Estimates, from a fitted model

# ML-estimated band gap energy [electronvolts]; ML-estimated temperature of fusion [kelvins]; ML-estimated bulk modulus [GPa]; ML-estimated Debye temperature [kelvin]; ML-estimated formation enthalpy [eV atom⁻¹]
Cs2MgGe3S8: 3.2 964 21 206 -0.97
Tl₂SeBr₆: 2.0 677 19 124 -0.54
Cs₂ZnGe₃S₇.₂Pt₀.₈: 2.5 1090 31 217 -0.87
NaAgC₂Te₂N₂: 2.9 552 15 140 0.15
K3Ba2P2BrO11: 5.2 1273 48 324 -2.46
GeSbTe₃: 0.43 782 35 174 -0.13
Sn0.94Ru0.06O2: 3.5 2009 210 546 -1.94
SrAg₂SiSe₄: 1.6 1176 45 183 -0.85
Mg₂Sn₀.₈₂Si₀.₁₈: 0.40 1098 44 374 -0.25
SrCl₁.₈O₀.₂: 6.4 1152 39 243 -2.88
Zn1.98Pt0.02NCl: 3.1 1325 76 318 -0.74
K₀.₈Li₀.₂BiF₄: 4.9 896 41 252 -2.63
BaSi₅N₂O₈: 6.4 1772 90 576 -2.80
CuAl0.4Si0.6Te2: 1.4 1061 52 230 -0.27
Ba₃Gd₂P₃.₄As₀.₆S₁₆ (No. 60): 3.2 1265 36 242 -1.37
Rb₂CdSi₀.₅Ge₀.₅O₄: 3.7 1315 57 272 -2.07
NaIn₂AsSe₅: 2.0 848 26 179 -0.59
MgAlSbO: 1.4 1516 73 330 -1.51
Cs₃Gd₃Zn₄CdS₁₁: 3.6 1523 37 225 -1.61
TaCuSe₃: 0.78 1269 39 195 -0.68
Si₀.₈₅Ge₀.₁₅Pb₂S₄: 2.2 1027 29 186 -0.65
RbLaP₄O₁₂: 7.8 1224 54 394 -2.79
SnZr₀.₄Ti₀.₆Se₃: 0.72 1140 33 196 -0.96
Yb₀.₉₈La₀.₀₂Te: 1.7 1999 46 190 -1.79
Ce₀.₇Pr₀.₃N: 1.0 2309 130 371 -1.72
Nd₂Ba(SeO)₂: 2.9 1898 70 254 -2.99
Cd₄Si₃S₉Cl₂: 3.1 1180 39 243 -0.94
Cr0.45Cl0.55O2: 2.6 367 13 224 -0.81
Sr₃Bi₂Se₂S₄: 1.1 1384 49 229 -1.45
Cr₂SeI₂O₁₁: 2.6 1015 52 335 -1.14
Al₀.₉Ga₀.₁Sb₀.₇₂P₀.₂₈: 1.6 1297 64 326 -0.37
Tl₂Ag₂GeS₄: 2.1 850 29 157 -0.35